Machine-learning estimates, not calculations

According to ML-estimated r²SCAN+rVV10, cubic ZnSe(100) on a monoclinic NdS₂(010) substrate has a work of separation per unit area of 0.98 J m⁻².

At the ML-estimated r²SCAN+rVV10 level, NaCl-type ThGe(100) on a tetragonal BaTiO₃(100) substrate (remark: this method failed a lab check: work of separation) shows a work of separation per unit area of 1.29 J m⁻².

At the ML-estimated r²SCAN+rVV10 level, cubic LaMg(110) on a hexagonal TiSe(101̄0) substrate shows a work of separation per unit area of 1.57 J m⁻².

At the ML-estimated r²SCAN+rVV10 level, Fdd2 Y3Ge5(010) on P4/mmm FePt(001) shows a work of separation per unit area of 3.35 J m⁻².

According to ML-estimated r²SCAN+rVV10, antifluorite Ir₂P(111) on an orthorhombic TiGe₂(111) substrate has a work of separation per unit area of 2.98 J m⁻².

According to ML-estimated r²SCAN+rVV10, orthorhombic Cu₂GeTe₃(010) on a monoclinic NbAs₂(001) substrate has a work of separation per unit area of 1.44 J m⁻².

At the ML-estimated r²SCAN+rVV10 level, cubic PbTiO₃(110) on a cubic Li₂S(110) substrate shows a work of separation per unit area of 1.4 J m⁻².

According to ML-estimated r²SCAN+rVV10, cubic NbN(100) on a tetragonal PdHg(111) substrate has a work of separation per unit area of 1.76 J m⁻².